Cs₂KSb (space group P6₃/mmc, #194); ML-r2SCAN+rVV10; me* 0.206 mₑ